{"compound": "P6₃/mmc AlTi₄N₃(0001) deposited on I4/mmm MoSi₂(001)", "method": "ML-r2SCAN+rVV10", "contact potential difference Φ(AlTi₄N₃) − Φ(MoSi₂) [eV]": 0.33}
{"compound": "I4/mmm Pa(101) deposited on Fm3̄m ThP(100), lattice match 2", "method": "ML-r2SCAN+rVV10", "contact potential difference Φ(Pa) − Φ(ThP) [eV]": 0.70}
{"compound": "P6̄m2 MoP(101̄1) deposited on P6₃/mmc Ru(0001)", "method": "ML-r2SCAN+rVV10", "contact potential difference Φ(MoP) − Φ(Ru) [eV]": -0.79}
{"compound": "Fm3̄m Ir(100) deposited on P6₃/mmc C(0001)", "method": "ML-r2SCAN+rVV10", "contact potential difference Φ(Ir) − Φ(C) [eV]": 1.44}
{"compound": "I4₁md TaAs(001) deposited on I4/m Hf₅Te₄(110), lattice match 2", "method": "ML-r2SCAN+rVV10", "contact potential difference Φ(TaAs) − Φ(Hf₅Te₄) [eV]": 0.86}
{"compound": "P-3m1 Ta2C(10-10) on P4/mbm Hf3Si2(110)", "method": "ML-r2SCAN+rVV10", "contact potential difference Φ(Ta₂C) − Φ(Hf₃Si₂) [eV]": -0.09}
{"compound": "P4/mmm TiAlN₂(001) [rock salt (100)] deposited on P4/mcc TaTe₄(100)", "method": "ML-r2SCAN+rVV10", "contact potential difference Φ(TiAlN₂) − Φ(TaTe₄) [eV]": -3.09}
{"compound": "P6/mmm LaGa₂(101̄2) deposited on Fd3̄m Bi₂Ru₂O₇(100)", "method": "ML-r2SCAN+rVV10", "contact potential difference Φ(LaGa₂) − Φ(Bi₂Ru₂O₇) [eV]": -1.47}
{"compound": "Fd3̄m SrPd₂(111) deposited on P6₃/mmc La(0001)", "method": "ML-r2SCAN+rVV10", "contact potential difference Φ(SrPd₂) − Φ(La) [eV]": -0.40}
{"compound": "Pm3̄m ThTe(100) deposited on R3̄m MoB₂(101̄1)", "method": "ML-r2SCAN+rVV10", "contact potential difference Φ(ThTe) − Φ(MoB₂) [eV]": -0.90}
{"compound": "Fm3̄m Fe₃Al(100) deposited on Ibam V₆Si₅(010)", "method": "ML-r2SCAN+rVV10", "contact potential difference Φ(Fe₃Al) − Φ(V₆Si₅) [eV]": -0.44}
{"compound": "P6₃/mcm Sc₅Si₃(101̄0) deposited on Fd3̄m YRh₂(110)", "method": "ML-r2SCAN+rVV10", "contact potential difference Φ(Sc₅Si₃) − Φ(YRh₂) [eV]": -0.80}
{"compound": "C2/m TaSb₂(001) deposited on Fd3̄m PrMg₂(110)", "method": "ML-r2SCAN+rVV10", "contact potential difference Φ(TaSb₂) − Φ(PrMg₂) [eV]": 0.95}
{"compound": "P4/nmm ZrS(001) on Pnnm CrB4(101)", "method": "ML-r2SCAN+rVV10", "contact potential difference Φ(ZrS) − Φ(CrB₄) [eV]": -2.03}
{"compound": "Fm3̄m TiN(100) deposited on Pm3̄m TbHg(110)", "method": "ML-r2SCAN+rVV10", "contact potential difference Φ(TiN) − Φ(TbHg) [eV]": -0.81}
{"compound": "Fm3̄m NbN(100) deposited on R3̄m SrSn₂As₂(0001)", "method": "ML-r2SCAN+rVV10", "contact potential difference Φ(NbN) − Φ(SrSn₂As₂) [eV]": -0.66}